(C$_{6}$H$_{8}$N$_{2}$)(C$_{6}$I$_{2}$Cl$_{4}$) (P$\bar{1}$, no. 2) / ML-r2SCAN+rVV10 / hole mass: 4.3 m_e
PbCPH$_{6}$Cl$_{3}$ (Pm, no. 6) / ML-r2SCAN+rVV10 / hole mass: 0.291 m_e
NaAgCdTe$_{2}$ (sodium silver cadmium telluride) (P3m1, no. 156) / ML-r2SCAN+rVV10 / hole mass: 0.59 m_e
CuPN2 (I-42d) / ML-r2SCAN / hole mass: 2.49 m_e